Surrogate-model predictions

cubic IrP3(100) with a cubic SrHg(100) overlayer was studied in estimated r2SCAN+rVV10 (remark: this method failed a lab check: work of separation), where its work of separation equals 2.3 J/m².
tetragonal Sn(100) with a B2 LiTl(100) overlayer was studied in estimated r2SCAN+rVV10, where its work of separation equals 1.2 J/m².
rhombohedral KDyS2(10-14) with a tetragonal Ba2SnO4(001) overlayer was studied in estimated r2SCAN+rVV10, where its work of separation equals 1 J/m².
Fm-3m La(110) on Pnma ZrGe(010) was studied in estimated r2SCAN+rVV10, where its work of separation equals 2.4 J/m².
Within estimated r2SCAN+rVV10, monoclinic Pd5B2(100) with a monoclinic Pt6Si5(001) overlayer is found to have a work of separation of 3.4 J/m².
P63/mmc Zr(0001) on Pnma SrSnO3(001) was studied in estimated r2SCAN+rVV10 (remark: this method failed a lab check: work of separation), where its work of separation equals 4.3 J/m².
Within estimated r2SCAN+rVV10, monoclinic Zn3Mo2O9(001) with an orthorhombic Zr2Se(100) overlayer (remark: this method failed a lab check: work of separation) is found to have a work of separation of 1.5 J/m².
Within estimated r2SCAN+rVV10, orthorhombic PdSe2(001) with a cubic SrO(100) overlayer is found to have a work of separation of 0.5 J/m².